Rough figures, taken from calculations and perturbed at random

approximate HSE06 gives Ca on Zr's site next to N on O's site in monoclinic ZrO2 [P21/c] a (2+/+) level's depth below the conduction band minimum of 3.05 eV. approximate HSE06 predicts that a pair made of a H interstitial defect and a Te vacancy in zinc-blende CdTe [F-43m] has a (+/-) level's depth below the conduction band minimum of 0.12 eV.